V on P's site in ZnGeAsP (space group Cc) (in the growth that favours it most) was studied in ML-r2SCAN with HSE06 band edges (remark: further charges may be stable), where its formation energy with the Fermi level at midgap equals 2.14 eV.
An antimony-for-tellurium substitution in gallium telluride Ga₇Te₁₀ (space group No. 155) was studied in an ML model of the study of a defect (r2SCAN+rVV10, against HSE06's band edges) (remark: further charges may be stable), where its defect formation energy (DFE) with EF at the center of the band gap, under defect-favoring growth conditions equals 0.57 eV.
Gadolinium at an interstitial site in Cu1 Ga1 O1 S1 (space group No. 14) was studied in an ML model of the study of a defect (r2SCAN, against HSE06's band edges) (remark: further charges may be stable), where its defect formation energy (DFE) with EF at the center of the band gap, under defect-favoring growth conditions equals 4.90 eV.
Within ML-r2SCAN with HSE06 band edges, a carbon-for-sulfur substitution in calcium aluminum sulfide CaAl₄S₇ (space group No. 31) (under the most favorable growth conditions for the defect) (remark: further charges may be stable) is found to have a formation energy with the Fermi level at midgap of 2.60 eV.
Within ML-r2SCAN with HSE06 band edges, a silicon-for-phosphorus substitution in Be4 Ge8 Mg3 P16 Zn1 (space group No. 7) (under the most favorable growth conditions for the defect) (remark: further charges may be stable) is found to have a formation energy with the Fermi level at midgap of 1.45 eV.
Within ML-r2SCAN with HSE06 band edges, Mg vacancy in Cu2MgTiS4 (space group P-1) (in the growth that favours it most) (remark: further charges may be stable) is found to have a formation energy with the Fermi level at midgap of 0.83 eV.
Within an ML model of the study of a defect (r2SCAN, against HSE06's band edges, with one trapped carrier's self-interaction removed), a promethium-for-molybdenum substitution in Mn1 Mo7 O4 Se42 Sr22 (space group No. 85) (remark: further charges may be stable) is found to have a defect formation energy (DFE) with EF at the center of the band gap, under defect-favoring growth conditions of 2.58 eV.
Within ML-r2SCAN with HSE06 band edges, a sulfur-on-cadmium antisite defect in Cd1 S1 Se4 Zn4 (space group No. 82) (under the most favorable growth conditions for the defect) (remark: further charges may be stable) is found to have a formation energy with the Fermi level at midgap of 2.08 eV.
A lithium-for-magnesium substitution in Mg2 O4 Si1 (space group No. 148) was studied in an ML model of the study of a defect (r2SCAN, against HSE06's band edges, with one trapped carrier's self-interaction removed) (remark: further charges may be stable), where its defect formation energy (DFE) with EF at the center of the band gap, under defect-favoring growth conditions equals 0.34 eV.
Hydrogen at an interstitial site in Mg1 O3 Si1 (space group No. 14) was studied in an ML model of the study of a defect (r2SCAN, against HSE06's band edges) (remark: further charges may be stable), where its defect formation energy (DFE) with EF at the center of the band gap, under defect-favoring growth conditions equals 1.27 eV.
Within an ML model of the study of a defect (r2SCAN, against HSE06's band edges), argon at an interstitial site in B2 Ge2 O7 (space group No. 15) (remark: further charges may be stable) is found to have a defect formation energy (DFE) with EF at the center of the band gap, under defect-favoring growth conditions of 3.30 eV.
Within ML-r2SCAN with HSE06 band edges, a vacant sulfur site in strontium scandium indium sulfide Sr₂ScInS₅ (space group No. 36) (under the most favorable growth conditions for the defect) (remark: further charges may be stable) is found to have a formation energy with the Fermi level at midgap of 1.32 eV.
A vacant yttrium site in yttrium gold sulfide YAuS₂ (space group No. 62) (under the most favorable growth conditions for the defect) was studied in ML-r2SCAN with HSE06 band edges (remark: further charges may be stable), where its formation energy with the Fermi level at midgap equals 1.35 eV.
A vacant titanium site in titanium technetium sulfide Ti₁₅TcS₃₂ (space group No. 8) (under the most favorable growth conditions for the defect) was studied in ML-r2SCAN with HSE06 band edges (remark: further charges may be stable), where its formation energy with the Fermi level at midgap equals 1.85 eV.
Within ML-r2SCAN with HSE06 band edges, a lithium-for-aluminum substitution in Al3 N1 O3 (space group No. 166) (under the most favorable growth conditions for the defect) (remark: further charges may be stable) is found to have a formation energy with the Fermi level at midgap of 1.80 eV.
Within an ML model of the study of a defect (r2SCAN, against HSE06's band edges), hydrogen at an interstitial site in C1 N2 Zn1 (space group No. 122) (remark: further charges may be stable) is found to have a defect formation energy (DFE) with EF at the center of the band gap, under defect-favoring growth conditions of 1.78 eV.
Within an ML model of the study of a defect (r2SCAN+rVV10, against HSE06's band edges), interstitial H in InGaSb2 (space group P-4m2) (remark: further charges may be stable) is found to have a defect formation energy (DFE) with EF at the center of the band gap, under defect-favoring growth conditions of 1.80 eV.
A silicon-for-molybdenum substitution in Mo1 S1 Se1 (space group No. 164) (under the most favorable growth conditions for the defect) was studied in ML-r2SCAN+rVV10 with HSE06 band edges (remark: further charges may be stable), where its formation energy with the Fermi level at midgap equals 2.45 eV.
Te vacancy in Te2ZnBiP (space group P21/m) (in the growth that favours it most) was studied in ML-r2SCAN+rVV10 with HSE06 band edges (remark: further charges may be stable), where its formation energy with the Fermi level at midgap equals 1.47 eV.
A vacant zinc site in Se2 Te1 Zn3 (space group No. 9) (under the most favorable growth conditions for the defect) was studied in ML-r2SCAN+rVV10 with HSE06 band edges (remark: further charges may be stable), where its formation energy with the Fermi level at midgap equals 1.10 eV.
A gallium-for-germanium substitution in Ag2 Ge1 Mg1 Se4 (space group No. 82) was studied in an ML model of the study of a defect (r2SCAN+rVV10, against HSE06's band edges) (remark: further charges may be stable), where its defect formation energy (DFE) with EF at the center of the band gap, under defect-favoring growth conditions equals 0.33 eV.
An iron-for-germanium substitution in Ge1 Se1 (space group No. 62) (under the most favorable growth conditions for the defect) was studied in ML-r2SCAN+rVV10 with HSE06 band edges (remark: further charges may be stable), where its formation energy with the Fermi level at midgap equals 1.08 eV.
A phosphorus interstitial in scandium aluminum phosphide ScAlP₂ (space group No. 115) (under the most favorable growth conditions for the defect) was studied in ML-r2SCAN with HSE06 band edges (remark: further charges may be stable), where its formation energy with the Fermi level at midgap equals 1.64 eV.
Within an ML model of the study of a defect (r2SCAN, against HSE06's band edges, with one trapped carrier's self-interaction removed), Ta on Zr's site in ZrO2 (space group P21/c) (remark: further charges may be stable) is found to have a defect formation energy (DFE) with EF at the center of the band gap, under defect-favoring growth conditions of -1.18 eV.
A selenium-for-iodine substitution in Br2 Ge3 I4 (space group No. 43) was studied in an ML model of the study of a defect (r2SCAN+rVV10, against HSE06's band edges, with one trapped carrier's self-interaction removed) (remark: further charges may be stable), where its defect formation energy (DFE) with EF at the center of the band gap, under defect-favoring growth conditions equals -0.05 eV.
Within ML-r2SCAN+rVV10 with HSE06 band edges, an indium-for-cadmium substitution in ordered CdTe₀.₂₅Se₀.₇₅ (space group No. 160) (under the most favorable growth conditions for the defect) (remark: further charges may be stable) is found to have a formation energy with the Fermi level at midgap of -0.25 eV.
Within ML-r2SCAN with HSE06 band edges, Pb on Te's site in PbSc2Te3Se (space group Pnma) (in the growth that favours it most) (remark: further charges may be stable) is found to have a formation energy with the Fermi level at midgap of 2.00 eV.
Within an ML model of the study of a defect (r2SCAN+rVV10, against HSE06's band edges), chlorine at an interstitial site in Ag1 Cu2 Hg3 I3 S3 (space group No. 19) (remark: further charges may be stable) is found to have a defect formation energy (DFE) with EF at the center of the band gap, under defect-favoring growth conditions of 1.33 eV.
A silicon-for-sulfur substitution in Cu2 Ga2 S3 Te1 (space group No. 5) (under the most favorable growth conditions for the defect) was studied in ML-r2SCAN with HSE06 band edges (remark: further charges may be stable), where its formation energy with the Fermi level at midgap equals 2.23 eV.
Within ML-r2SCAN+rVV10 with HSE06 band edges, a lanthanum-for-strontium substitution in strontium bismuth fluoride Sr₅Bi₃F (space group No. 140) (under the most favorable growth conditions for the defect) (remark: further charges may be stable) is found to have a formation energy with the Fermi level at midgap of 0.03 eV.
P on S's site in Tl3SbS3 (space group R3m) (in the growth that favours it most) was studied in ML-r2SCAN+rVV10 with HSE06 band edges (remark: further charges may be stable), where its formation energy with the Fermi level at midgap equals 1.28 eV.
An indium-for-oxygen substitution in As1 O4 Ta1 (space group No. 2) (under the most favorable growth conditions for the defect) was studied in ML-r2SCAN with HSE06 band edges (remark: further charges may be stable), where its formation energy with the Fermi level at midgap equals 3.51 eV.